Q: What does ML-r2SCAN give for Li₂LaScMg₂Sb₄ (P3̄m1)?
A: The plasma energy in r2SCAN is 0.96 eV.

Task: estimate the ML-r2SCAN result for Hf₃V₈CoB₈ (Amm2).
Answer: plasma frequency 2.57 eV

Task: estimate the ML-r2SCAN result for Y₄CuTeSe₂ (P2/m).
Answer: plasma frequency 2.71 eV

Q: What does ML-r2SCAN give for CaMg3Ga4 (P4/mmm)?
A: The plasma frequency is 7.05 eV.